Estimates from a network trained on simulations for materials that may not exist (not first-principles results)

compound & method & remark & CBO (second layer relative to the first layer) [eV] \\
\hline
Zn0.5Cd0.5Se/In0.8125Ga0.1875As on InAs(110) & ML-HSE06 + spin-orbit coupling & this method failed a lab check & -0.4 \\